* PbSn0.25Ti0.75O3/YSc0.75In0.25O3 heterojunction, coherently strained to (001)-oriented BaTiO3: an ML model of a dielectric-dependent hybrid with spin–orbit coupling (remark: this method failed a lab check) hole barrier from the first layer into the second layer 1.0 eV
* SrSn0.75Ti0.25O3/lead titanate heterojunction, coherently strained to (001)-oriented SrSn0.75Ti0.25O3: an ML model of a dielectric-dependent hybrid with spin–orbit coupling (remark: this method failed a lab check) hole barrier from the first layer into the second layer -1.5 eV